Learned estimates of DFT results for real and hypothetical materials:

Calculations on a (10-1)-oriented surface of ZnBe2Te3 (P2_1, monoclinic) with ML-r²SCAN yield an ionization potential of 5.6 eV.

With ML-r2SCAN+rVV10, we obtain for the (02-21) surface of CdZnSn2As4 (R3) an ionization potential of 5.0 eV.

Calculations on a (001)-oriented surface of Bi2CoIrSe2 (P2_12_12_1, orthorhombic) with ML-r2SCAN+rVV10 yield an ionization potential of 4.8 eV.

Calculations on a (-113)-oriented surface of C14H14MnN10 (P-1, triclinic) with ML-r²SCAN yield an ionization potential of 4.6 eV.

Calculations on a (100)-oriented surface of FeMnO3 (Pnma, orthorhombic) with ML-r²SCAN yield an ionization potential of 5.4 eV.

With ML-r²SCAN, we obtain for a (100)-oriented surface of manganese ditelluride (Pa-3, cubic) an ionization potential of 4.9 eV.

With ML-r²SCAN, we obtain for a (10-10)-oriented surface of Zn2GaO2N (P6_3mc, hexagonal) an ionization potential of 5.6 eV.

Calculations on the (101) surface of BaYCuS3 (Pnma) with ML-r²SCAN yield an ionization potential of 4.5 eV.

With ML-r2SCAN+U, we obtain for a (001)-oriented surface of ZnCrO3 (C2/c, monoclinic) an ionization potential of 5.8 eV.

With ML-r²SCAN, we obtain for a (100)-oriented surface of Sr3Ge2Sb4 (P2_1/c, monoclinic) an ionization potential of 4.0 eV.

Calculations on a (011)-oriented surface of zirconium(IV) oxide (P2_1/c, monoclinic) with ML-r2SCAN+rVV10 yield an ionization potential of 6.9 eV.

Calculations on a (102)-oriented surface of potassium metaantimonate (P4/mbm, tetragonal) with ML-r²SCAN yield an ionization potential of 5.7 eV.

With ML-r2SCAN+U, we obtain for the (100) surface of CuNi2O3 (Ama2) an ionization potential of 5.0 eV.

Calculations on a (01-12)-oriented surface of LaRb7In6O14 (R-3, rhombohedral) with ML-r²SCAN yield an ionization potential of 3.6 eV.

Calculations on the (112) surface of Zn2AsP (P-4m2) with ML-r2SCAN+rVV10 yield an ionization potential of 4.9 eV.

With ML-r²SCAN, we obtain for a (010)-oriented surface of CuZn2GaTe4 (Pc, monoclinic) an ionization potential of 5.0 eV.